Learned estimates of DFT results for possibly hypothetical materials (not calculations).

We ran ML-r²SCAN+rVV10 on Br4GaSb2Se2 in P-1 and found that its conduction-band effective mass is 0.69 m₀. We ran ML-r²SCAN+rVV10 on AlH12N10O2S4 in P-1 and found that its conduction-band effective mass is 5.5 m₀. When BaF7P in P-1 is calculated with ML-r2SCAN, the conduction-band effective mass is 0.64 m₀. We ran ML-r²SCAN+rVV10 on C14H18N4O2Se2Si in C2 and found that its conduction-band effective mass is 5.2 m₀.